Neural-network predictions for materials that may not exist:

Within ML-r2SCAN meta-GGA, Na2Ge25C24H15I (P1) is found to have a volume per atom of 14.3 Å^3/atom.

Within ML-r2SCAN meta-GGA, SrLa3Zr12Co32 (Cmm2) is found to have a spin polarization at the Fermi level of -23 %.

InGa2O5 (C2/c) (at 300 K) was studied in ML-r²SCAN+U, where its Cv-weighted anharmonic phonon linewidth as % of frequency equals 2.87.

Within ML-r²SCAN+rVV10 with HSE06 band edges, Fm-3m PbF2(111) on a P213 FeSi(100) substrate is found to have a ΔEc (film relative to the substrate) of 1.23 eV.

Zr6CoAg2IrRh2 (Cmce) was studied in ML-r2SCAN meta-GGA, where its magnetization equals 0.024 T.

Ag3NaBa2O6 (P42/mmc) was studied in ML-r2SCAN meta-GGA, where its volume per atom equals 16.1 Å^3/atom.

Within ML-r²SCAN+rVV10 with HSE06 band edges, P63mc AlN(10-10) on R-3m NaHF2(01-12) is found to have a ΔEc (film relative to the substrate) of 0.94 eV.

Within ML-r²SCAN+rVV10, NiYBa2Se5 (Cmc21) is found to have a centroid of the phonon DOS of 124 cm-1.

Pt19Mo5Zn2Hf17N2 (P4/m) was studied in ML-r2SCAN meta-GGA, where its volumetric mass density equals 16.4 g cm⁻³.

Within ML-r²SCAN + SOC, Rb2LiRhI6 (P-3m1) is found to have a conduction-band spin-splitting coefficient α of 0.0000 eV Å.

Within ML-r2SCAN meta-GGA, BiRaO3 (P21/c) is found to have a position of the strongest infrared absorption band of 335 cm-1.

Within ML-r2SCAN meta-GGA, Bi50Ga6Al9Te15 (P-62m) is found to have a stiffness coefficient c13 of 22 GPa.